Surrogate-model predictions

With ML-r²SCAN+rVV10, we obtain for P4/mbm Nb3Si2(110) on Fm-3m Co2MnSi(110) a work of separation of 4.1 J/m².

Calculations on cubic hafnium dodecaboride (100)/rhombohedral titanium(III) oxide (01-12) with ML-r²SCAN+rVV10 yield a work of separation of 2.8 J/m².

Calculations on hexagonal Nb5N6 (10-12)/orthorhombic AlInN2 (110) [wurtzite (10-10)] with ML-r²SCAN+rVV10 (remark: this method failed a lab check: work of separation) yield a work of separation of 2 J/m².

With ML-r²SCAN+rVV10, we obtain for P42/mmc PtS(112) on P63/mmc MnTe(10-12) a work of separation of 1.2 J/m².

With ML-r²SCAN+rVV10, we obtain for orthorhombic gallium (111)/trigonal GST (0001) (remark: this method failed a lab check: work of separation) a work of separation of 0.6 J/m².

Calculations on rhombohedral RbSmSe2 (0001)/cubic gallium phosphide (111)B with ML-r²SCAN+rVV10 yield a work of separation of 0.5 J/m².

Calculations on Cmcm ZrSi(010) on Pnma NiSi(111) with ML-r²SCAN+rVV10 yield a work of separation of 3 J/m².

Calculations on I4/m Ga2Te5(101) on C2/c BiO2(001) with ML-r²SCAN+rVV10 yield a work of separation of 1.3 J/m².

Calculations on tetragonal Ba2OTe (001)/cubic cadmium oxide (100) with ML-r²SCAN+rVV10 yield a work of separation of 0.6 J/m².

With ML-r²SCAN+rVV10, we obtain for tetragonal Ca4As2O (001)/cubic lithium fluoride (100) a work of separation of 0.4 J/m².

With ML-r²SCAN+rVV10, we obtain for tetragonal NbPd3 (001)/hexagonal thallium indium disulfide (0001) (remark: this method failed a lab check: work of separation) a work of separation of 1 J/m².

With ML-r²SCAN+rVV10, we obtain for tetragonal CoPt (100)/hexagonal Pt2Ge (10-11) a work of separation of 3.6 J/m².